KCuO2 [P63/mmc, no. 194]
functional: ML-HSE06, on the structure from r²SCAN
optical dielectric constant ε∞ calculated with HSE06: 3.88

C12H4F4I2N2 [P-1, no. 2]
functional: ML-r2SCAN
r2SCAN electronic dielectric constant: 3.08

AlAsO4 [Cmmm, no. 65]
functional: ML-r2SCAN
r2SCAN electronic dielectric constant: 3.74

IrTa(PO4)3 [Cm, no. 8]
functional: ML-r2SCAN
r2SCAN electronic dielectric constant: 3.82

A-type Dy2O3
functional: ML-r2SCAN
r2SCAN electronic dielectric constant: 4.19

RbSbF6 [P42/mcm, no. 132]
functional: ML-HSE06
clamped-ion dielectric permittivity ε(∞): 1.88

PdGa2Te4 [I4/m, no. 87]
functional: ML-r2SCAN
clamped-ion dielectric permittivity ε(∞): 11.9

V6SNCl14 [Cm, no. 8]
functional: ML-HSE06
clamped-ion dielectric permittivity ε(∞): 4.48

C5Na9N2O8Tb [C2221, no. 20]
functional: ML-r²SCAN and r²SCAN+rVV10
clamped-ion dielectric permittivity ε(∞): 2.57

AgVOF4 [P21/c, no. 14]
functional: ML-HSE06
clamped-ion dielectric permittivity ε(∞): 2.98

Ag2PO4 [P-1, no. 2]
functional: ML-HSE06
clamped-ion dielectric permittivity ε(∞): 5.18

Sr6Al6Si3Se14S7 [P21, no. 4]
functional: ML-r2SCAN
clamped-ion dielectric permittivity ε(∞): 4.94

Na9Mo3PCl2O9 [Pbcn, no. 60]
functional: ML-HSE06
clamped-ion dielectric permittivity ε(∞): 3.09

Bi2Si4O11 [P42/m]
functional: ML-r2SCAN
clamped-ion dielectric permittivity ε(∞): 2.98

GaZrF7 [Cmme]
functional: ML-r2SCAN
clamped-ion dielectric permittivity ε(∞): 2.37

In2SnSe [I-42d]
functional: ML-r²SCAN and r²SCAN+rVV10
clamped-ion dielectric permittivity ε(∞): 15.3

Ca2FeMoO6 [Pc]
functional: ML-HSE06
clamped-ion dielectric permittivity ε(∞): 5.62

Li3Sb [P63/mmc, no. 194]
functional: ML-HSE06
clamped-ion dielectric permittivity ε(∞): 7.31

Cd5Se4S [P3m1]
functional: ML-HSE06
clamped-ion dielectric permittivity ε(∞): 5.74

YLa(AsO4)2 [I-4m2, no. 119]
functional: ML-r²SCAN+U and HSE06
clamped-ion dielectric permittivity ε(∞): 3.22

K2PtF6 [P-3m1, no. 164]
functional: ML-HSE06
clamped-ion dielectric permittivity ε(∞): 2.31

MgNbF6 [R3, no. 146]
functional: ML-HSE06
clamped-ion dielectric permittivity ε(∞): 2.05

ZrY2OsO6 [P21/c]
functional: ML-HSE06
clamped-ion dielectric permittivity ε(∞): 5.00

Sr2Zn(BO3)2 [R-3m]
functional: ML-HSE06
clamped-ion dielectric permittivity ε(∞): 3.09